Rough figures, taken from calculations and perturbed at random

approximate r2SCAN meta-GGA gives interstitial calcium diffusion in 3C-silicon carbide (doubly positive) a 3D migration energy barrier E$_m$ of 2.07 eV.
approximate r2SCAN meta-GGA gives interstitial manganese diffusion in polar orthorhombic hafnia (net charge 0, unpaired electrons: 1) (remark: If the spin changes on the way, to 3 unpaired electrons, the barrier in r2SCAN could be as low as 1.61 eV; If the spin changes on the way, to 3 unpaired electrons, the barrier in HSE06 could be as low as 1.47 eV) a migration energy barrier along the [0 0 1] direction of 2.25 eV.